Predictions of a model fitted to DFT for possibly hypothetical materials (not first-principles results)

[ML-r2SCAN+U] NiSeO4·H2O [C2/c]: density = 3.88 g cm⁻³
[ML-r2SCAN] BaMnRuO5 [P21]: highest magnetic moment on any atom = 2.96 Bohr magnetons
[ML-r2SCAN] Ba4Sr2V6O21 [Pnma]: R (below Eg) = 0.093
[ML-r2SCAN+rVV10 with HSE06 band edges] Rb₂Se(110) [Fm-3m]/K₂Pt(111) [Fm-3m] interface: barrier height for electrons going from the substrate to the film = 0.04 eV
[ML-r2SCAN] BaSrSb₂O₆ [R3]: density = 6.19 g cm⁻³
[ML-r2SCAN+D4] Fe₂Te₂As₃Pt₃Se₁₁ [R3m]: net magnetization = 0.001 μ_B/atom
[ML-r2SCAN+rVV10] SmSI(0001) [R-3m]/InGaO₃(0001) [P6₃/mmc] junction: d_min (film–substrate) = 3.38 angstrom
[ML-r2SCAN+rVV10] K₅Au₅Se₆S₄ [P4/mbm]: ab-plane effective electron mass = 0.97 m_e